# Surrogate-model predictions for materials that may not exist

* CaIr2C2 [Fddd]: ML-r2SCAN imaginary dielectric function ε2 (interband only) at 1.5 eV 12.6
* cubic AgDyMgPd [No. 216]: ML-r2SCAN imaginary dielectric function ε2 (interband only) at 1.5 eV 5.53
* tetragonal Co2CsNb4Ti2V [No. 123]: ML-r2SCAN imaginary dielectric function ε2 (interband only) at 1.5 eV 30.5
* trigonal S6Sc5 [No. 163]: ML-r2SCAN imaginary dielectric function ε2 (interband only) at 1.5 eV 3.32